Estimated by a model fitted to DFT

| crystal | space group | case | functional | remark | result |
|---|---|---|---|---|---|
| alpha-Al2O3 | R-3c | Ba on Al's site next to Ti on Al's site | ML-predicted HSE06 hybrid DFT | shallow levels aren't counted | E(2+/1+) - E_VBM 0.83 eV |
| baddeleyite-type HfO₂ | - | O-B pair (Oᵢ–B_Hf) | ML-estimated HSE06 hybrid DFT | shallow levels aren't counted | E(1-/3-) - E_VBM 2.66 eV |